Estimates for ideal, clean interfaces

## interface between Au(001) and Na2O(111)
estimated r2SCAN+rVV10 results
remark: this method failed a lab check: a work of adhesion's change between two substrates
separation work: 0.7 J/m²

## P-6m2 MoP(10-10) on P3121 GeO2(10-11)
estimated r2SCAN+rVV10 results
remark: this method failed a lab check: work of separation
ideal work of separation (W_sep): 1.3 J/m²

## 2H-AgAlO2(10-10) on a cubic SrF2(110) substrate
estimated r2SCAN+rVV10 results
ideal work of separation (W_sep): 0.6 J/m²

## rock-salt ThSe(100) on a trigonal SrZn2P2(0001) substrate
estimated r2SCAN+rVV10 results
remark: this method failed a lab check: work of separation
ideal work of separation (W_sep): 0.9 J/m²

## tetragonal TiAl(101) on a tetragonal Ta2Si(101) substrate
estimated r2SCAN+rVV10 results
ideal work of separation (W_sep): 3.9 J/m²

## fcc Cu(110) on an orthorhombic PtGe2(010) substrate
estimated r2SCAN+rVV10 results
ideal work of separation (W_sep): 2.5 J/m²

## cubic SrS(100) on a hexagonal CrSi2(10-10) substrate
estimated r2SCAN+rVV10 results
ideal work of separation (W_sep): 1.4 J/m²

## Fm-3m GeTe(111) on Fm-3m Cs2PtCl6(111)
estimated r2SCAN+rVV10 results
ideal work of separation (W_sep): 0.2 J/m²

## R-3 BiI3(0001) on P-3m1 HfS2(0001)
estimated r2SCAN+rVV10 results
ideal work of separation (W_sep): 0.2 J/m²

## monoclinic TiS3(10-1) on a rhombohedral YOF(0001) substrate
estimated r2SCAN+rVV10 results
ideal work of separation (W_sep): 0.3 J/m²

## cubic MgAg(100) on a trigonal PtSe2(0001) substrate
estimated r2SCAN+rVV10 results
ideal work of separation (W_sep): 1.3 J/m²

## C15 NdPt2(110) on a cubic HfRu(110) substrate
estimated r2SCAN+rVV10 results
ideal work of separation (W_sep): 3.7 J/m²

## bcc Mo(110) on an orthorhombic FeAl6(100) substrate
estimated r2SCAN+rVV10 results
ideal work of separation (W_sep): 4.1 J/m²

## hexagonal Ta5N6(10-10) on a cubic CoSi2(110) substrate
estimated r2SCAN+rVV10 results
ideal work of separation (W_sep): 3.3 J/m²

## cubic TbHg(111) on a cubic CdTe(111)B substrate
estimated r2SCAN+rVV10 results
remark: this method failed a lab check: work of separation
ideal work of separation (W_sep): 1.9 J/m²

## tetragonal MoO2(101) on a monoclinic Sr2Ru3O10(100) substrate
estimated r2SCAN+rVV10 results
ideal work of separation (W_sep): 1.7 J/m²

## cubic Pd3Sn(110) on a fluorite-type NiSi2(110) substrate
estimated r2SCAN+rVV10 results
ideal work of separation (W_sep): 3.4 J/m²

## Pnma Pt3Ge2(100) on R-3m BaGeF6(10-10)
estimated r2SCAN+rVV10 results
remark: this method failed a lab check: work of separation
ideal work of separation (W_sep): 0.4 J/m²

## orthorhombic Cu2SnTe3(121) on a cubic BaF2(110) substrate
estimated r2SCAN+rVV10 results
remark: this method failed a lab check: work of separation
ideal work of separation (W_sep): 0.4 J/m²

## orthorhombic CaTi2O4(010) on an orthorhombic P(010) substrate
estimated r2SCAN+rVV10 results
remark: this method failed a lab check: work of separation
ideal work of separation (W_sep): 0.8 J/m²

## fcc Pt(100) on a cubic AuZn(111) substrate
estimated r2SCAN+rVV10 results
ideal work of separation (W_sep): 3.7 J/m²

## orthorhombic Ni3B(001) on a tetragonal AgInS2(110) substrate
estimated r2SCAN+rVV10 results
remark: this method failed a lab check: work of separation
ideal work of separation (W_sep): 2.1 J/m²

## cubic LaZn(110) on a bcc Nb(100) substrate
estimated r2SCAN+rVV10 results
ideal work of separation (W_sep): 2.8 J/m²

## Pm-3m Sc3InN(100) on P4/nmm SnO(001)
estimated r2SCAN+rVV10 results
remark: this method failed a lab check: work of separation
ideal work of separation (W_sep): 0.8 J/m²